Compound; Symmetry; Method; Static dielectric constant κ
SrNp6O16; Cm; ML-r2SCANh; 20.7
CaCoZr2O6; C2/c; ML-r2SCAN+U, with HSE06's ε∞; 15.9
Ra2FePuO6; Fm-3m; ML-r2SCAN+U, with HSE06's ε∞; 27.3
lithium zinc gallium fluoride LiZnGaF6; Pbcn; ML-r2SCAN and HSE06; 7.4
O16 Te4 Th1 Zr1; P-1; ML-PBEsol+U; 16.1
Ba1 O4 Ra1 Si1; Pnma; ML-DFT (r2SCAN); 16.1
K2Ac2HfC3O12; P-1; ML-DFT (r2SCAN); 11.2
Ba1 N2 Si1; Pna21; ML-r2SCANh; 14.8